Properties predicted by machine learning for real and hypothetical materials (not first-principles results)

With ML-r2SCAN, we obtain for monoclinic Sc$_6$SnAs$_2$Se$_3$ (C2/m, monoclinic) an estimated band-gap energy of 0.00 eV. With ML-r2SCAN, we obtain for orthorhombic MnTa$_2$NbS$_8$ (Pmm2, orthorhombic) an intrinsic resistivity at 300 K of 136 uOhm cm. Calculations on hexagonal CsLaS$_2$ (P6$_3$/mmc, hexagonal) with ML-r2SCAN and r2SCAN+rVV10 yield a high-frequency relative permittivity of 4.50. Calculations on the Al$_{0.125}$Ga$_{0.875}$P$_{0.5}$Sb$_{0.5}$/Si interface, strained to Ge (001) with ML-HSE06 + spin-orbit coupling (remark: this method failed a lab check) yield a conduction band offset (second layer relative to the first layer) of -0.91 eV. With ML-r2SCAN+rVV10, we obtain for a-In$_8$Ge$_{42}$Te$_6$Se$_{44}$ (at.%) (remark: a learned potential made the glass) a Young's modulus of elasticity of 31.9 GPa. Calculations on CrIr8W3O28 (P-1) with ML-r2SCAN+rVV10 yield an estimated band-gap energy of 0.00 eV. Calculations on orthorhombic Hf$_2$RuZn$_2$ (Immm, orthorhombic) with ML-r2SCAN yield an enthalpy of formation of -0.36 eV/atom. With ML-r2SCAN, we obtain for amorphous SiO$_2$/HfO$_2$ with a dipole layer of P oxide (10.9×10¹⁴ cations/cm²) (remark: a learned potential made the glass; this method failed a lab check; the HfO2 is largely crystalline) a ΔV$_T$ of -0.478 V. With ML-r2SCAN, we obtain for Hg3TeS2 (C2) an estimated band-gap energy of 1.35 eV. Calculations on monoclinic Ca$_4$PbO$_5$ (C2/m, monoclinic) with ML-r2SCAN yield a m$_e$* of 0.64 m_e. With ML-r2SCAN+rVV10 with HSE06 band edges, we obtain for a P vacancy in tetragonal Mg$_3$Ga$_2$P$_4$ (I$\bar{4}$2m, tetragonal) (remark: further charges may be stable) a (+1/0) donor level above the valence band of 1.14 eV. With ML-r2SCAN, we obtain for Ra(ClO3)2·H2O (C2/c) a high-frequency dielectric constant ε$_∞$ (r2SCAN) of 2.62. Calculations on the (010) surface plane of monoclinic Ta$_4$OsNb$_2$ (P2$_1$/m, monoclinic) with ML-r2SCAN yield a surface energy γ of 2.63 J m⁻². Calculations on the (01$\bar{1}$2) surface plane of trigonal CsYAl$_2$Sb$_2$Te$_2$ (P$\bar{3}$m1, trigonal) (from the bulk band edges) with ML-HSE06 yield an ionization energy of 4.55 eV. Calculations on triclinic C$_{20}$H$_{13}$FO$_2$S (P$\bar{1}$, triclinic) with ML-r2SCAN+rVV10 yield a m$_e$* of 6.8 m_e. With ML-r2SCAN, we obtain for monoclinic rubidium hydroxide (P2$_1$/c, monoclinic) (remark: without LO-TO splitting) a maximum zone-center phonon frequency (no LO-TO splitting) of 3627 cm^-1.